ML-r²SCAN+rVV10 predicts that the NiSi2(111)/1L WSSe (S side down) junction has an unrelaxed separation energy per unit area of 0.35 J/m2.
ML-r2SCAN meta-GGA gives the neutral N vacancy in trigonal ordered Zr6Sc3.5Ga0.5PN7 (P-3m1) (N-rich) a formation enthalpy of 3.63 eV.
ML-HSE06 hybrid DFT gives triclinic Cr1 F5 Ra1 Se1 (P1) an ion-clamped dielectric constant of 2.82.
ML-DFT (PBEsol) predicts that the (111) facet of cubic Ag1 Mg3 (Pm-3m) has a surface energy γ of 0.75 J/m2.
ML-r²SCAN, quasi-harmonic to first order gives tetragonal B2 Co1 Ge1 (I-4m2) an αV/3 at 300 K (r2SCAN) of 7.8 10⁻⁶/K.
ML-r2SCAN meta-GGA gives melt-quenched amorphous Ge31.5Al4.3B3.5O32.1N28.5 (remark: a learned potential made the glass) a static dielectric constant of 9.3.
ML-r²SCAN on a learned potential's paths predicts that migration of the Pd vacancy in rhombohedral Ba1 Pd1 Zn2 (R-3m) (path: the easiest) has a migration energy of 1.26 eV.
ML-r2SCAN meta-GGA gives crystalline Mo3TaN4 on amorphous ZrO2 with 7 O/nm² between them (remark: a learned potential made the glass; this method failed a lab check) an eWF of 5.10 eV.
ML-r²SCAN+rVV10 gives monolayer SnSe on NiSi2(111) an unrelaxed separation energy per unit area of 0.98 J/m2.
ML-r2SCAN meta-GGA gives the (201) facet of orthorhombic Ge2 Mg1 O5 (Pbam) (from the bulk band edges) a valence band maximum below the vacuum level of 7.96 eV.
ML-HSE06 hybrid DFT predicts that the (11-20) facet of rhombohedral Ge1 Hg1 Te2 (R3m) (from the bulk band edges) has a valence band maximum below the vacuum level of 4.96 eV.
ML-r2SCAN meta-GGA predicts that amorphous SiO2/HfO2 with a mixed-oxide dipole layer (75% Ta, 25% Li) (remark: a learned potential made the glass; this method failed a lab check; the HfO2 is largely crystalline) has a Vth shift of -0.488 V.